Machine-learning estimates, not calculations

Crystal & Functional & Remark & Work of separation [J/m²] \\
\hline
Fm-3m Co(110) on Pmn21 Ag3PS4(100) & ML-estimated r²SCAN+rVV10 & this method failed a lab check: work of separation & 1.89 \\
Ti$_{3}$SiC$_{2}$(0001) (P6$_{3}$/mmc)/NbGa$_{3}$(112) (I4/mmm) & ML-estimated r²SCAN+rVV10 & - & 3.92 \\
Ce(001)/OsB$_{2}$(110) & ML-estimated r²SCAN+rVV10 & this method has passed no lab check, and failed one on pairs that react & 3.9 \\
FeRh(110) (Pm-3m)/LiGa(110) (Fd-3m) & ML-estimated r²SCAN+rVV10 & - & 2.85 \\
Si(100) (Fd-3m)/ZnGa$_{2}$S$_{4}$(100) (I-4) & ML-estimated r²SCAN+rVV10 & - & 1.56 \\
Sc$_{3}$InN(110) (Pm-3m)/Cs(110) (Im-3m) & ML-estimated r²SCAN+rVV10 & - & 0.49 \\
Al(111)/Ta-ended Ta$_{2}$AlC(0001) & ML-estimated r²SCAN+rVV10 & this method has passed no lab check, and failed one on pairs that react & 3.96 \\
Y$_{3}$Ge$_{4}$(001) (Cmcm)/SrTiO$_{3}$(110) (Pm-3m) & ML-estimated r²SCAN+rVV10 & this method failed a lab check: work of separation & 1.99 \\
Ti$_{3}$B$_{4}$(001) (Immm)/AgGaSe$_{2}$(101) (I-42d) & ML-estimated r²SCAN+rVV10 & this method failed a lab check: work of separation & 2.17 \\
P42/nmc Nb4O5(100) on R-3 Pd20Te7(01-12) & ML-estimated r²SCAN+rVV10 & - & 2.96 \\
ScGe(001) (Cmcm)/CaZn$_{2}$P$_{2}$(10-11) (P-3m1) & ML-estimated r²SCAN+rVV10 & this method failed a lab check: work of separation & 1.13 \\
R-3c AlF3(0001) on R-3c IrF3(0001) & ML-estimated r²SCAN+rVV10 & - & 0.76 \\